Task: estimate the ML-DD-RSH-CAM result for an interstitial Cu atom in GeSb3O6 (P2_1) (remark: further charges may be stable).
Answer: (+1/0) thermodynamic transition level above the valence band edge 2.91 eV